# Properties predicted by machine learning

With an ML model of a dielectric-dependent hybrid + spin-orbit coupling, we obtain for the LaxBi1−xScO3 (x = 0.5)/BaxSr1−xTiO3 (x = 0.5) heterojunction on KTa0.75Nb0.25O3(001) (remark: this method failed a lab check) an electron barrier from La0.5Bi0.5ScO3 into Ba0.5Sr0.5TiO3 of -1.2 eV.

With ML-r2SCAN+rVV10, we obtain for the rock salt-structured LiF (001)–Ru (0001) interface (remark: this method failed a lab check) a work of separation of 0.4 J/m2.